Neural-network predictions for materials that may not exist (not calculations):

Calculations on Fe(110) on top of B-terminated ReB2(0001) with ML-r²SCAN+rVV10 (remark: this method failed a lab check) yield a work of adhesion (limited to the metal's work of cohesion) of 4.1 J/m².
Calculations on Pb(001) on top of RuB2(110) with ML-r²SCAN+rVV10 (remark: this method failed a lab check) yield a work of adhesion (limited to the metal's work of cohesion) of 0.9 J/m².
With ML-r²SCAN+rVV10, we obtain for Au(001) on AlN(10−10) (wurtzite structure) (remark: this method failed a lab check) a work of adhesion (limited to the metal's work of cohesion) of 1.8 J/m².
With ML-r²SCAN+rVV10, we obtain for Zn(0001) on top of SnO2(110) (remark: this method failed a lab check) a work of adhesion (limited to the metal's work of cohesion) of 1.1 J/m².
Calculations on Co(0001) on IrO2(101) (rutile structure) with ML-r²SCAN+rVV10 (remark: this method failed a lab check) yield a work of adhesion (limited to the metal's work of cohesion) of 3.1 J/m².
Calculations on TiAl(101) on top of N-terminated Ta2N(−12−11) with ML-r²SCAN+rVV10 (remark: this method failed a lab check) yield a work of adhesion (limited to the metal's work of cohesion) of 3.8 J/m².
Calculations on Bi(0001) on Mo5Si3(101) (W5Si3 structure) with ML-r²SCAN+rVV10 (remark: this method failed a lab check) yield a work of adhesion (limited to the metal's work of cohesion) of 0.6 J/m².
Calculations on Zn(0001) on top of Mo2N(101) with ML-r²SCAN+rVV10 (remark: this method failed a lab check) yield a work of adhesion (limited to the metal's work of cohesion) of 1.1 J/m².
Calculations on K(110) on top of ZrSi2(001) with ML-r²SCAN+rVV10 (remark: this method failed a lab check) yield a work of adhesion (limited to the metal's work of cohesion) of 0.27 J/m².
Calculations on Zn(0001) on top of MgF2(100) with ML-r²SCAN+rVV10 (remark: this method failed a lab check) yield a work of adhesion (limited to the metal's work of cohesion) of 0.25 J/m².
With ML-r²SCAN+rVV10, we obtain for Ti(0001) on LiAlO2(100) (γ-LiAlO2 structure) (remark: this method failed a lab check) a work of adhesion (limited to the metal's work of cohesion) of 1.3 J/m².
With ML-r²SCAN+rVV10, we obtain for Zn(0001) on top of Ti-terminated Ti5Si3(0001) (remark: this method failed a lab check) a work of adhesion (limited to the metal's work of cohesion) of 1.2 J/m².
With ML-r²SCAN+rVV10, we obtain for Al(111) on top of CoSi(001) (remark: this method failed a lab check) a work of adhesion (limited to the metal's work of cohesion) of 2.0 J/m².
Calculations on Ru(0001) on Al-ended Ti2AlN(0001) (211 MAX structure) with ML-r²SCAN+rVV10 (remark: this method failed a lab check) yield a work of adhesion (limited to the metal's work of cohesion) of 4.7 J/m².
Calculations on Os(0001) on top of Sn-terminated Zr2SnC(0001) with ML-r²SCAN+rVV10 (remark: this method failed a lab check) yield a work of adhesion (limited to the metal's work of cohesion) of 3.4 J/m².
With ML-r²SCAN+rVV10, we obtain for Fe(110) on top of Sn-terminated Ti2SnC(0001) (remark: this method failed a lab check) a work of adhesion (limited to the metal's work of cohesion) of 3.4 J/m².
Calculations on Pt(111) on N-ended Ta2N(11−21) (ε-Fe2N structure) with ML-r²SCAN+rVV10 (remark: this method failed a lab check) yield a work of adhesion (limited to the metal's work of cohesion) of 3.4 J/m².
With ML-r²SCAN+rVV10, we obtain for La(001) on top of LaScO3(010) (remark: this method failed a lab check) a work of adhesion (limited to the metal's work of cohesion) of 1.8 J/m².
With ML-r²SCAN+rVV10, we obtain for Cd(0001) on W-ended WC(0001) (tungsten carbide structure) (remark: this method failed a lab check) a work of adhesion (limited to the metal's work of cohesion) of 0.9 J/m².
With ML-r²SCAN+rVV10, we obtain for TiAl(101) on top of La-terminated La2SiO5(010) (remark: this method failed a lab check) a work of adhesion (limited to the metal's work of cohesion) of 1.3 J/m².
With ML-r²SCAN+rVV10, we obtain for Na(110) on top of Sn-terminated SrSnO3(010) (remark: this method failed a lab check) a work of adhesion (limited to the metal's work of cohesion) of 0.6 J/m².
With ML-r²SCAN+rVV10, we obtain for Ni(001) on top of Ta-terminated TaB2(0001) (remark: this method failed a lab check) a work of adhesion (limited to the metal's work of cohesion) of 6 J/m².
With ML-r²SCAN+rVV10, we obtain for Al(001) on top of HfC(001) (remark: this method failed a lab check) a work of adhesion (limited to the metal's work of cohesion) of 2.2 J/m².
Calculations on RuAl(110) on top of V-terminated SrVO3(001) with ML-r²SCAN+rVV10 (remark: this method failed a lab check) yield a work of adhesion (limited to the metal's work of cohesion) of 2.1 J/m².
Calculations on Cu(001) on top of ZrSi2(001) with ML-r²SCAN+rVV10 (remark: this method failed a lab check) yield a work of adhesion (limited to the metal's work of cohesion) of 2.9 J/m².
Calculations on Zn(0001) on LaOCl(001) (matlockite structure) with ML-r²SCAN+rVV10 (remark: this method failed a lab check) yield a work of adhesion (limited to the metal's work of cohesion) of 0.30 J/m².
Calculations on Ni(001) on top of YSi(010) with ML-r²SCAN+rVV10 (remark: this method failed a lab check) yield a work of adhesion (limited to the metal's work of cohesion) of 3.2 J/m².
Calculations on Pt(001) on top of Al-terminated Ti2AlN(0001) with ML-r²SCAN+rVV10 (remark: this method failed a lab check) yield a work of adhesion (limited to the metal's work of cohesion) of 5.0 J/m².
Calculations on TiAl(101) on top of NaCl(110) with ML-r²SCAN+rVV10 (remark: this method failed a lab check) yield a work of adhesion (limited to the metal's work of cohesion) of 0.6 J/m².
Calculations on Bi(0001) on Mo2N(001) (anti-anatase structure) with ML-r²SCAN+rVV10 (remark: this method failed a lab check) yield a work of adhesion (limited to the metal's work of cohesion) of 0.6 J/m².
With ML-r²SCAN+rVV10, we obtain for Co(0001) on top of V2C(110) (remark: this method failed a lab check) a work of adhesion (limited to the metal's work of cohesion) of 4.2 J/m².
Calculations on Ag(111) on BeO(11−20) (wurtzite structure) with ML-r²SCAN+rVV10 (remark: this method failed a lab check) yield a work of adhesion (limited to the metal's work of cohesion) of 0.5 J/m².